Estimates, from a fitted model

For each compound: ML-estimated average volume per atom [Å³]; ML-estimated Debye temperature [K]; ML-estimated isotropic shear modulus [GPa]
LiAsH3BP2O10 = 10.59 423 23.3
ZnAs4H16N2O16 = 10.04 318 12.4
Pnma SnCSNCl = 22.6 169 8.1
P4_2/mnm Hf2Pr2W = 25.4 183 31.8
Na2Te3W3O16 = 13.86 294 29.8
Ba2PbAg = 37.0 143 13.8
Na3TbSi2Se7 = 25.9 203 14.1
Na2CuCrF7 = 12.55 372 23.8